Surrogate-model predictions for materials that may not exist

We ran ML-r²SCAN+rVV10 with HSE06 band edges on Imma BaAg2(121) on Pnma PbBi2S4(100) (remark: this method failed a lab check) and found that its barrier height ΦBn is -0.3 eV.
When orthorhombic Cd₂MgTe₃ (100) (Cmc2₁, no. 36) (from the bulk band edges) is calculated with ML-r²SCAN+rVV10, the ionization energy is 5.8 eV.
We ran ML-r2SCAN meta-GGA on tetragonal W₂FeSc₂Hf₃ (I4₁/amd, no. 141) and found that its formation energy is 0.1 eV/atom.
We ran ML-r²SCAN+rVV10 with HSE06 band edges on a sulfur monovacancy (V_S) in trigonal BeZnS₂ (P3m1, no. 156) (remark: further charges may be stable) and found that its trap level Et − Ev (+1/0) is 1.4 eV.